Estimated by a model fitted to DFT

ML-estimated r²SCAN+rVV10 run on orthorhombic TiSi(001) covered by cubic YB6(110) finished: interface separation energy = 2.43 J m-2
ML-estimated r²SCAN+rVV10 run on fcc Ag(110) covered by tetragonal CoSn2(110) finished: interface separation energy = 1.83 J m-2